According to ML-r²SCAN+rVV10, bilayer MgIn2Te4 (remark: this method failed a lab check) has a separation energy per unit area of 0.241 J/m^2.
At the ML-r2SCAN meta-GGA level, CaCdF₆Na₂ (space group P4/mmm) shows an effective mass of holes of 1.48 m_0.
According to ML-HSE06 hybrid DFT, the (021) surface of Ti3GeO7 (space group P21/c) (from the bulk band edges) has an ionisation energy of 6.98 eV.
At the ML-r2SCAN meta-GGA level, Bi₇InO₇₂V₂₄ (space group C2) shows a predicted bandgap energy of 2.74 eV.
At the ML-r2SCAN meta-GGA level, CdGeNa₂S₃Se (space group Cm) shows an optical dielectric constant calculated with r2SCAN of 4.61.
According to ML-r2SCAN meta-GGA, amorphous Sr₈₀H₂₀ (2.284 g/cm3) (remark: a learned potential made the glass) has a dielectric constant κ (static) of 13.9.
According to ML-r2SCAN meta-GGA, amorphous Ni₆₇Nb₂₆Si₇ (at.%) (remark: a learned potential made the glass; the modulus is about 15% above a fully relaxed glass's) has a modulus of elasticity in tension of 143 GPa.
At the ML-r2SCAN meta-GGA level, LaO₃Tb (space group R-3c) shows an incompressibility of 135 GPa.
According to ML-DD-RSH-CAM, Br on Te's site in InSiTe3 (space group C2/m) (remark: further charges may be stable) has a transition level ε(+1/0) measured from the VBM of 1.08 eV.
At the ML-r²SCAN+rVV10 level, amorphous Si59Al41 oxynitride with 11% N (remark: a learned potential made the glass) shows an E_form of -2.79 eV per atom.
At the ML-HSE06 + SOC level, the interface of InₓAl₁₋ₓP (x = 0.625) with Si (substrate: GaAs(110)) (remark: this method failed a lab check) shows a valence band step from Si to In₀.₆₂₅Al₀.₃₇₅P of -0.43 eV.
According to ML-RPBE, the (001) surface of ScVB4 (space group Immm) has a RPBE adsorption energy of O of -2.41 eV.
According to ML-r²SCAN+rVV10, a LiNbO₂(0001)/Ni₃Si(110) junction, lattice match 3 (remark: this method failed a lab check) has a work of separation per unit area of 2.20 J/m^2.
According to ML-r2SCAN meta-GGA, the Si_Hf + Hf_Si antisite pair in Hf₅Si₄ (space group Pnma) (charge: 0) has an energy cost of swapping two nearby atoms of 4.78 eV.
According to ML-r2SCAN meta-GGA, Cs₉Fe₂H₁₆K₃ (space group P2₁) has a heat of formation of -0.21 eV per atom.
According to ML-r²SCAN+rVV10, Rh3Bi4 (space group I4/mmm) has a predicted bandgap energy of 0.00 eV.
According to ML-r²SCAN+rVV10, monolayer InSe on Ru(10-10) has an energy per unit area to separate the interface into unrelaxed slabs of 3.72 J/m^2.
At the ML-r²SCAN+rVV10 level, 1L BiOCl/CoSi₂(111) shows an energy per unit area to separate the interface into unrelaxed slabs of 0.26 J/m^2.
At the ML-r²SCANh level, BeGe₈Mg₁₅N₃₂Sn₈ (space group P1) shows a heat of formation of -0.55 eV per atom.
At the ML-r2SCAN meta-GGA level, ZrO(SeO3) (space group R-3m) (remark: without LO-TO splitting) shows a highest optical phonon frequency at Γ of 869 cm^-1.
At the ML-r2SCAN meta-GGA level, CaNi2PtB (space group Imma) shows a predicted bandgap energy of 0.00 eV.
At the ML-r²SCAN+rVV10 level, amorphous Sr₄₃P₅₁O₆ (at.%, 2.454 g/cm3) (remark: a learned potential made the glass) shows an E_form of -1.21 eV per atom.
At the ML-r²SCAN+rVV10 level, 1L Bi₂Te₃/Ni(111) shows an energy per unit area to separate the interface into unrelaxed slabs of 1.48 J/m^2.
At the ML-r2SCAN meta-GGA level, MgWO₄ (magnesium tungstate) (space group P6₃) shows an electron band mass of 3.7 m_0.